Estimates, from a fitted model

For each compound: ML-estimated Debye temperature [K]; ML-estimated thermal conductivity [W/(cm K)]; ML-estimated volume per atom [Å³]
BiCoO$_3$S$_3$ is 256, 0.021, 17.8
Nb$_{20.4}$Mo$_{1.71}$Ru$_{3.99}$Ge$_{3.9}$ is 397, 0.11, 16.7
Rh$_{0.89}$Mo$_{0.11}$ is 465, 0.61, 13.9
Cd$_4$O$_{17}$Re$_5$ is 414, 0.042, 12.1
Cu$_{0.03}$Ag$_{0.97}$In$_5$S$_8$ is 240, 0.026, 23
Cu5AuSe12 [P21] is 229, 0.015, 21
InNbNi$_2$ is 231, 0.13, 14.5
AlCo$_{20}$Mo$_4$ [I4/m] is 473, 0.18, 11.7
Mg$_{0.5}$In$_{0.5}$Hg is 126, 0.56, 22
Ba$_{0.85}$As$_{11.8}$Sb$_{0.2}$Ir$_4$ is 307, 0.045, 19.1
SrPd$_{0.9}$Al$_{0.1}$Ge$_3$ is 263, 0.21, 21
Cu$_3$NaS$_6$Sn$_2$ is 273, 0.014, 21
B$_2$C$_3$Sr$_2$ is 438, 0.10, 14.6
Fe$_{0.1}$Mo$_{0.9}$B$_2$ is 773, 0.40, 8.6
SrAl$_{0.41}$Ga$_{0.59}$Ge [P$\bar{6}$m2] is 273, 0.12, 25
Co$_2$NaP$_2$ is 368, 0.21, 14.5